Estimated by a model fitted to DFT

{"formula": "BN", "sg": "F-43m", "case": "La migration by the vacancy mechanism, zinc-blende, on B's site, paired with a vacancy of B, charge -3", "xc": "estimated HSE06", "migration barrier [eV]": 3.88}
{"formula": "Ge", "sg": "Fd-3m", "case": "Cl migration by the interstitial mechanism, diamond-cubic, charge -1", "xc": "estimated r2SCAN", "migration barrier [eV]": 1.24}
{"formula": "hcp cobalt", "sg": "P6₃/mmc", "case": "vacancy-assisted diffusion of substitutional La on Co sites", "xc": "ML-predicted r2SCAN", "migration barrier [eV]": 1.45}
{"formula": "hexagonal lanthanum oxide", "sg": "P3̄m1", "case": "vacancy-assisted diffusion of substitutional Se on O sites, neutral", "xc": "surrogate r2SCAN", "migration barrier [eV]": 2.96}
{"formula": "tetragonal zirconia", "sg": "P4₂/nmc", "case": "Ti interstitial migration, +4 charge state", "xc": "ML-predicted r2SCAN", "migration barrier [eV]": 2.51}
{"formula": "TiC", "sg": "Fm-3m", "case": "F migration by the vacancy mechanism, rock-salt, on C's site, paired with a vacancy of C", "xc": "surrogate r2SCAN", "migration barrier [eV]": 3.42}
{"formula": "ordered zinc blende InGaAs₂", "sg": "P4̄m2", "case": "Se interstitial migration, +2 charge state", "xc": "surrogate HSE06", "migration barrier [eV]": 1.07}
{"formula": "fluorite-type calcium fluoride", "sg": "Fm3̄m", "case": "Hf interstitial migration, +2 charge state", "xc": "estimated r2SCAN", "migration barrier [eV]": 2.07}
{"formula": "3C-silicon carbide", "sg": "F4̄3m", "case": "vacancy-assisted diffusion of substitutional Na on C sites, +1 charge state", "xc": "surrogate HSE06", "migration barrier [eV]": 4.52}
{"formula": "corundum alumina", "sg": "R3̄c", "case": "vacancy-assisted diffusion of substitutional Cl on O sites, -1 charge state", "xc": "ML-r2SCAN", "migration barrier [eV]": 5.25}
{"formula": "zinc blende ZnS", "sg": "F4̄3m", "case": "Hf interstitial migration, +4 charge state", "xc": "estimated r2SCAN", "migration barrier [eV]": 1.71}
{"formula": "bixbyite yttrium oxide", "sg": "Ia3̄", "case": "vacancy-assisted diffusion of substitutional P on O sites, +3 charge state", "xc": "ML-r2SCAN", "migration barrier [eV]": 1.75}